crystal; space group; functional; mean lattice thermal conductivity with one isotope of each element at 300 K by the Boltzmann equation in r2SCAN [W/(m K)]
Al3 Cr1 O6; R3, No. 146; ML-DFT (r2SCAN); 28